Surrogate-model predictions

According to estimated r2SCAN+rVV10, tetragonal tantalum arsenide (101) on rhombohedral LiPb (011̄2) has a work of separation of 1.51 J/m².
At the estimated r2SCAN+rVV10 level, cubic platinum (100) on orthorhombic lanthanum indate (001) (remark: this method failed a lab check: work of separation) shows a work of separation of 2 J/m².
According to estimated r2SCAN+rVV10, hexagonal terbium (101̄0) on tetragonal Cr₅B₃ (001) has a work of separation of 4.24 J/m².
According to estimated r2SCAN+rVV10, I4/mmm Y2BiO2(103) on F-43m CuI(110) (remark: this method failed a lab check: work of separation) has a work of separation of 0.64 J/m².